Estimates, from a fitted model

For each compound: ML-estimated energy gap [eV]; ML-estimated melting point [kelvins]; ML-estimated formation enthalpy per atom [eV/atom]; ML-estimated polycrystalline bulk modulus [GPa]
ZnMg$_2$S$_3$: 4.3 1600 -1.5 63
Ga$_{0.84}$In$_{0.16}$P (F-43m): 2.2 1500 -0.49 82
Nb$_3$Se$_5$Br$_7$ (P2$_1$/m): 1.3 780 -0.9 20.3
Cs$_2$GeAs$_2$S$_6$: 2.3 770 -0.71 15.1
Ga$_2$Ta$_3$YBa$_2$O$_{14}$: 4.3 1900 -3.1 119
Sr$_2$MgTe$_{0.8}$W$_{0.2}$O$_6$: 3.8 2100 -2.7 140
NiAg$_2$SiTe$_4$: 0.50 890 -0.16 39.8
AgGaAsS$_4$: 2.4 880 -0.43 31.6
Ca4Ta2O9: 4.8 2400 -3.4 127
Ca2MgGe2O7: 5.5 1600 -2.7 90
Tb$_2$Ba$_3$S$_6$: 2.7 1900 -2.4 54
Be$_{0.95}$Zn$_{0.05}$Te: 2.9 1700 -0.49 64
ZrTl4O4: 2.2 970 -1.6 29.4
CuYbCa$_2$Se$_6$: 0.77 1200 -1.4 57
Co$_2$AsBrO$_4$ (C2/c): 3.1 1300 -1.3 64
Sr$_2$CoS$_6$Pb$_2$O: 1.4 1100 -1.1 45.3
EuCu$_2$Sn$_{0.95}$Ge$_{0.05}$Se$_4$: 1.6 1100 -0.8 45.7
GeZn$_{0.4}$Pt$_{0.6}$N$_2$ (Pna2$_1$): 1.9 1500 -0.10 193
PdCs$_2$I$_4$ (P4/mmm): 1.5 710 -1.1 9.0
Ir$_{0.0174}$Ru$_{0.5626}$Rh$_{0.36}$Se$_2$: 0.66 1500 -0.54 143
K2CdS6Se2: 2.3 660 -0.61 20.0
GaSe$_{0.2}$Te$_{0.8}$: 1.5 1100 -0.58 34.7
CsHf$_{0.37}$W$_{1.63}$O$_6$: 3.5 1400 -2.5 71
Bi$_2$SeS$_2$ (Pnma): 0.76 980 -0.31 40.3
Ag$_{1.4}$Na$_{1.6}$YCl$_6$: 4.3 690 -1.9 24.3
SrS$_{0.92}$Se$_{0.08}$: 4.1 2400 -2.5 55
Ag$_2$CaGe$_3$Se$_2$S$_4$: 1.9 970 -0.66 42.0
PCeS: 0.73 1800 -1.8 82
Al0.1215Te0.0135Ga0.365In0.5P: 2.0 1300 -0.45 77
Sr$_{0.25}$Ba$_{0.75}$Si$_2$: 1.2 1500 -0.46 38.1
Li0.1Na0.9AsSe2: 1.7 690 -0.61 21.3
TmNaN$_3$: 1.9 1200 -0.65 76